Estimates, from a fitted model

Table. ML-estimated shear modulus [GPa].
Cu2 Ni1 O10 Si2 Te1: 51
ZnNi₀.₉₄Ca₀.₀₆O₂: 76
Pr₀.₄Nd₀.₆LuO₃: 76
RbTmCdTe3: 13
TaSb5: 37
Ba1 Cl4 Ni1: 13
Li1 O5 S1 V1: 34
Nb₁.₅Al₂₀.₂V₀.₅: 50
Ge1 O10 Si2 Zr2: 90
C1 Se1 Ti2: 110
Mn1 Nb2 O1: 80
Ca2 Cd1 (I4/mmm, no. 139): 14
SrGeCrCdO7: 31
LiAlSi3O8: 44
Li0.95S0.05: 5.0
C4 Fe1 Ge1 Lu6: 77
Pt0.8Pd0.2 (Fm-3m): 64
ScCo3B0.52C0.48: 90
Ti1.38Fe1.62: 90
Al1 Ge1 Mo1: 100
Ca1 O16 P2 Ta4: 57
Al₀.₁Sn₀.₉: 16
C2 Hf3 Si1: 130
Ba₀.₈Sr₀.₂Li₂Mg₂Ge₂: 30
Al₀.₉Y₀.₁N: 100
C6 N3 Sc4: 90
Ca1 F3 Na1: 32
Mg₀.₉₈Co₀.₀₂O₂H₂: 37
Co1 Cr1 Pd1: 78
Ni₃NbS₃.₉₇O₀.₀₃: 34
Ba₀.₉₂Co₄Pt₅.₃₂Sn₆.₆₈ (Im3̄, no. 204): 56
Al1 F15 Hf2 Zn2: 36